Output of a DFT surrogate for real and hypothetical materials.

We ran ML-r2SCAN on Ag₂PO₄ (213) [I4/mmm] and found that its surface energy per unit area is 0.44 J/m2.
When Sn₄Te₃Se₃ [I4/mcm] is calculated with ML-r2SCAN+rVV10, the B_0 is 36.0 GPa.